ML estimates for possibly hypothetical materials (not calculations):

Task: estimate the ML-r2SCAN meta-GGA result for K2NaIrH6 (space group No. 164).
Answer: effective mass of holes 37 m₀

Q: What does ML-r2SCAN meta-GGA give for the ordered ZnTe0.25Se0.625S0.125(10-11) surface (space group No. 156)?
A: The ionisation energy is 5.55 eV.